Estimates for ideal, clean interfaces

1. film of cubic PdCu3(100) on trigonal CaMg2As2(0001): estimated r²SCAN+rVV10 (remark: this method failed a lab check: work of separation) W_sep 1.75 J m-2
2. film of orthorhombic LiC(011) on rhombohedral BaSnF6(10-10): estimated r²SCAN+rVV10 W_sep 0.44 J m-2
3. film of fcc Al(111) on L10 MnPt(001): estimated r²SCAN+rVV10 W_sep 3.95 J m-2
4. film of cubic LiCl(100) on monoclinic V2O5(001): estimated r²SCAN+rVV10 W_sep 0.23 J m-2
5. Cmcm BaPd(010) on P4/mmm K2PdCl4(001): estimated r²SCAN+rVV10 (remark: this method failed a lab check: work of separation) W_sep 1.05 J m-2
6. film of rutile RuO2(110) on tetragonal BaCu2O2(001): estimated r²SCAN+rVV10 (remark: this method failed a lab check: work of separation) W_sep 1.41 J m-2
7. P63/mcm Zr5Al3C(0001) on P-421m BaS3(100): estimated r²SCAN+rVV10 (remark: this method failed a lab check: work of separation) W_sep 3.53 J m-2
8. film of orthorhombic PtGe(001) on cubic ScAl3(100): estimated r²SCAN+rVV10 W_sep 2.43 J m-2
9. film of cubic SrHg(100) on hexagonal WS2(0001): estimated r²SCAN+rVV10 (remark: this method failed a lab check: work of separation) W_sep 1.26 J m-2
10. Ta2Si(101)–Ir(001) interface: estimated r²SCAN+rVV10 (remark: this method has passed no lab check, and failed one on pairs that react) W_sep 5.81 J m-2
11. tetragonal zirconia-structured HfO2(101)–Sr(111) interface: estimated r²SCAN+rVV10 (remark: this method failed a lab check: a work of adhesion's change between two substrates) W_sep 0.9 J m-2
12. NiSi(210)–V(110) interface: estimated r²SCAN+rVV10 (remark: this method has passed no lab check, and failed one on pairs that react) W_sep 4.43 J m-2
13. film of Chevrel-phase Mo3Te4(01-12) on pyrochlore Bi2Ru2O7(110): estimated r²SCAN+rVV10 W_sep 1.03 J m-2
14. Pm-3m SmRh(100) on Pnma SrNbO3(010): estimated r²SCAN+rVV10 W_sep 2.88 J m-2
15. R-3m NaYS2(0001) on P63/mmc MoTe2(0001): estimated r²SCAN+rVV10 W_sep 0.27 J m-2
16. Pm-3m ThRh3(111) on I4/mmm RbAgO(101): estimated r²SCAN+rVV10 (remark: this method failed a lab check: work of separation) W_sep 1.54 J m-2